Estimated by a model fitted to DFT

tetragonal BaNb$_{4}$O$_{6}$ (001) on a cubic YMg (100) substrate / ML-predicted r²SCAN+rVV10 / work of separation 2.4 J/m²
cubic SrTiO$_{3}$ (100) on a defect chalcopyrite ZnIn$_{2}$Se$_{4}$ (001) substrate / ML-predicted r²SCAN+rVV10 / work of separation 1 J/m²
monoclinic Sr$_{2}$Ru$_{3}$O$_{10}$ (100) on a trigonal CaMg$_{2}$N$_{2}$ (10$\bar{1}$1) substrate / ML-predicted r²SCAN+rVV10 (remark: this method failed a lab check: work of separation) / work of separation 1.3 J/m²
cubic MgPd (110) on a cubic SrTiO$_{3}$ (110) substrate / ML-predicted r²SCAN+rVV10 (remark: this method failed a lab check: work of separation) / work of separation 1.3 J/m²
cubic Nb$_{3}$Al$_{2}$C (100) on a rhombohedral LiPb (10$\bar{1}$1) substrate / ML-predicted r²SCAN+rVV10 / work of separation 2.3 J/m²
delafossite PtCoO$_{2}$ (0001) on an orthorhombic Hf$_{3}$AlN (001) substrate / ML-predicted r²SCAN+rVV10 / work of separation 6.3 J/m²
CsCl-type LiTl (110) on a bcc V (110) substrate / ML-predicted r²SCAN+rVV10 / work of separation 2.5 J/m²
hexagonal Li$_{3}$P (10$\bar{1}$0) on a cubic Li$_{2}$Se (111) substrate / ML-predicted r²SCAN+rVV10 / work of separation 0.7 J/m²
orthorhombic TiSi (210) on a tetragonal K$_{2}$UO$_{4}$ (001) substrate / ML-predicted r²SCAN+rVV10 (remark: this method failed a lab check: work of separation) / work of separation 0.8 J/m²
Pm-3m LiTl(100) on Pm-3m HfRu(100) / ML-predicted r²SCAN+rVV10 / work of separation 2.7 J/m²
Be(0001) on CaSnO3(001) (orthorhombic perovskite structure) / ML-predicted r²SCAN+rVV10 (remark: this method failed a lab check: a work of adhesion's change between two substrates) / work of separation 2.6 J/m²
orthorhombic TiSi (210) on a fcc Pt (111) substrate / ML-predicted r²SCAN+rVV10 / work of separation 4.3 J/m²
I-4 Cu2ZnSnS4(100) on P42/nmc ZrO2(100) / ML-predicted r²SCAN+rVV10 / work of separation 0.5 J/m²
hexagonal Ho (10$\bar{1}$1) on a cubic RuAl (110) substrate / ML-predicted r²SCAN+rVV10 / work of separation 3.5 J/m²
tetragonal Rb$_{2}$CaH$_{4}$ (001) on an aragonite-type LaBO$_{3}$ (101) substrate / ML-predicted r²SCAN+rVV10 / work of separation 0.4 J/m²
I4/mmm OsAl2(001) on Pnma Ca2SiO4(100) / ML-predicted r²SCAN+rVV10 / work of separation 1.2 J/m²
wurtzite-stannite Cu$_{2}$MgSiSe$_{4}$ (010) on an orthorhombic YCuS$_{2}$ (001) substrate / ML-predicted r²SCAN+rVV10 / work of separation 0.4 J/m²
hexagonal InGaO$_{3}$ (0001) on a cubic TiCoSb (110) substrate / ML-predicted r²SCAN+rVV10 / work of separation 2.2 J/m²
hexagonal NbN (10$\bar{1}$0) on a hexagonal NbSe$_{2}$ (0001) substrate / ML-predicted r²SCAN+rVV10 / work of separation 0.6 J/m²
Ca (111) bonded to N-ended Ta$_{2}$N (0001) / ML-predicted r²SCAN+rVV10 (remark: this method has passed no lab check, and failed one on pairs that react) / work of separation 2.6 J/m²
AgMg(110) on Ti-ended Ti2AlC(0001) (211 MAX structure) / ML-predicted r²SCAN+rVV10 (remark: this method has passed no lab check, and failed one on pairs that react) / work of separation 3.1 J/m²
I4/mmm WSi2(101) on Pnma MoGe2(001) / ML-predicted r²SCAN+rVV10 / work of separation 3.4 J/m²
α-Pt$_{2}$Si (101) on an orthorhombic LaRh (001) substrate / ML-predicted r²SCAN+rVV10 / work of separation 2.8 J/m²
cubic ZrB$_{12}$ (110) on a cubic CdTe (110) substrate / ML-predicted r²SCAN+rVV10 (remark: this method failed a lab check: work of separation) / work of separation 1.1 J/m²